Fe9As2P6O32 in Cm by ML-r2SCAN+U => valence-band density-of-states effective mass 8.0 m_e
FeTeO3Br in P21/c by ML-r2SCAN+U => valence-band density-of-states effective mass 6.6 m_e
ZnAl3GeN5 in C2221 by ML-DFT (r2SCAN) => valence-band density-of-states effective mass 3.01 m_e
Sn(ThO3)2 in Pa-3 by ML-DFT (r2SCAN) => valence-band density-of-states effective mass 8.7 m_e
Ga6Zn6AlP7S6 in Cmc21 by ML-r2SCAN+rVV10 => valence-band density-of-states effective mass 1.27 m_e
Na5CoI8 in Cmmm by ML-r2SCAN+U => valence-band density-of-states effective mass 3.36 m_e
B18H10F2N2O in P-1 by ML-r2SCAN+rVV10 => valence-band density-of-states effective mass 9.8 m_e
PaCrF6 in C2/m by ML-r2SCAN+U => valence-band density-of-states effective mass 12.5 m_e
Rh3ZrCs3Se10 in C2/c by ML-r2SCAN+rVV10 => valence-band density-of-states effective mass 3.9 m_e
Pb2SiS4 in P21/c by ML-r2SCAN+rVV10 => valence-band density-of-states effective mass 2.61 m_e
Rh2Pd4NpRb4S10 in Fmmm by ML-DFT (r2SCAN) => valence-band density-of-states effective mass 4.0 m_e
VNa2OF4 in Cmm2 by ML-r2SCAN+U => valence-band density-of-states effective mass 25.2 m_e
Mo5Fe11O24 in P1 by ML-r2SCAN+U => valence-band density-of-states effective mass 6.4 m_e
ZnHF13As2 in P21/c by ML-DFT (r2SCAN) => valence-band density-of-states effective mass 19.2 m_e
NiVOCl4 in Fdd2 by ML-r2SCAN+U => valence-band density-of-states effective mass 10.3 m_e
P2H10GaN in P21/c by ML-r2SCAN+rVV10 => valence-band density-of-states effective mass 4.3 m_e
TcKF8 in P4/nmm by ML-DFT (r2SCAN) => valence-band density-of-states effective mass 19.2 m_e
CoV2La2Ca2ClO11 in P21/m by ML-r2SCAN+U => valence-band density-of-states effective mass 10.1 m_e
NaH3S2O6 in Imm2 by ML-DFT (r2SCAN) => valence-band density-of-states effective mass 10.3 m_e
Rb3Te2P2O6F3 in P21/m by ML-r2SCAN+rVV10 => valence-band density-of-states effective mass 5.7 m_e
AlTaF6 in Fm-3m by ML-DFT (r2SCAN) => valence-band density-of-states effective mass 10.0 m_e
SnY2Li2GeCl12 in P-31c by ML-r2SCAN+rVV10 => valence-band density-of-states effective mass 1.80 m_e
Ba2BiTaO6 in Fm-3m by ML-DFT (r2SCAN) => valence-band density-of-states effective mass 0.75 m_e
Fe3VSr2Cl12 in P21/m by ML-r2SCAN+U+rVV10 => valence-band density-of-states effective mass 12.8 m_e